Properties predicted by machine learning for materials that may not exist

Calculations on CdTa$_{2}$F$_{11}$ (Ibam, no. 72) with ML-r2SCAN yield a plasma frequency of 0.60 eV.
With ML-r2SCAN, we obtain for a (110) slab of CeSi$_{2}$IrOs (I4$_{1}$/amd, no. 141) a surface energy of 1.93 J/m2.
Calculations on ordered CaIn$_{0.5}$Ga$_{0.5}$RhO$_{4}$ (R3m, no. 160) with ML-r2SCAN yield an effective hole mass of 4.1 m₀.
With ML-HSE06, we obtain for the (30-1) surface of MgInSiN3 (P21) (from the bulk band edges) an IP of 5.93 eV.
With ML-r2SCAN, we obtain for Ti$_{4}$MnSb$_{2}$ (I4/mcm, no. 140) a predicted energy gap of 0.00 eV.
With ML-r2SCAN+rVV10, we obtain for 1L Sb$_{2}$Te$_{3}$ contacted by Nb(100) a work of adhesion W$_{adh}$ for rigid separation of 4.68 J/m2.
Calculations on TiGe (Cmcm) with ML-r2SCAN yield a G-modulus of 66 GPa.
Calculations on RbGeSbSe$_{3}$ (P2$_{1}$/m, no. 11) with ML-r2SCAN+rVV10 yield an average LTC at 300 K excluding isotope scattering, from r2SCAN Boltzmann transport calculations of 0.86 W/m·K.
With ML-r2SCAN with HSE06 band edges, we obtain for ScCu$_{2}$Ga on a 6H-SiC(000$\bar{1}$) substrate (remark: this method failed a lab check) an n-type Schottky barrier height of 0.90 eV.
Calculations on LaLuCo4B4 (Pnnm) with ML-r2SCAN, quasi-harmonic to first order yield a r²SCAN orientation-averaged coefficient of linear thermal expansion at 300 K of 7.8 ppm/K.
Calculations on La$_{3}$TaN$_{4}$ (I4$_{1}$/acd, no. 142) with ML-r2SCAN yield a predicted energy gap of 0.00 eV.
Calculations on CeYAsO2 (I4mm) with ML-r2SCAN yield a formation enthalpy of -2.98 eV atom⁻¹.
With ML-r2SCAN+rVV10, we obtain for a (010) slab of Ca$_{2}$In$_{2}$O$_{3}$ (Pnnm, no. 58) an IP of 4.47 eV.
With ML-r2SCAN, we obtain for a (017) slab of HfMo$_{2}$B$_{4}$ (Immm, no. 71) a surface energy of 2.84 J/m2.
With ML-HSE06, we obtain for Cr$_{3}$NTe (I4/mcm, no. 140) a predicted energy gap of 0.00 eV.
Calculations on Sc5Si3 on Si(111), with segregated Ag with ML-r2SCAN yield a γ$_{int}$ of 0.75 J/m2.
With ML-r2SCAN+rVV10, we obtain for a (001) slab of Y$_{12}$In$_{3}$Sn$_{2}$Te$_{16}$ (I$\bar{4}$m2, no. 119) a workfunction of 4.35 eV.
With ML-r2SCAN+rVV10 with HSE06 band edges, we obtain for P213 RhSi(100) on I-42m Cu2HgGeS4(001) (remark: this method failed a lab check) an n-type Schottky barrier height of 0.15 eV.
With ML-DD-RSH-CAM, we obtain for indium at the cadmium position in ordered Mg$_{0.5}$Cd$_{0.5}$Te (Pmn2$_{1}$, no. 31) (remark: further charges may be stable) a (0/-) level relative to the valence band maximum of 2.37 eV.
Calculations on a-Al$_{0.51}$Ge$_{0.49}$O$_{x}$N$_{y}$ (N/(N+O) = 0.09) with ML-r2SCAN (remark: a learned potential made the glass) yield a static dielectric constant ε$_{0}$ of 8.8.
Calculations on a (100) slab of CsRbBeBr$_{4}$ (P2$_{1}$/m, no. 11) (from the bulk band edges) with ML-r2SCAN+rVV10 yield an IP of 6.11 eV.
With ML-r2SCANh, we obtain for TlUOBr$_{4}$ (C2/m, no. 12) a static dielectric constant of 12.2.
With ML-r2SCAN, we obtain for a (0001) slab of Sr$_{3}$CdO$_{4}$ (R$\bar{3}$c, no. 167) a surface energy of 0.89 J/m2.
Calculations on Ga$_{2}$O$_{3}$(0001) [R$\bar{3}$c] covered by CuAlO$_{2}$(01$\bar{1}$2) [R$\bar{3}$m] with ML-r2SCAN+rVV10 (remark: this method failed a lab check) yield a work of separation W$_{sep}$ of 1.14 J/m2.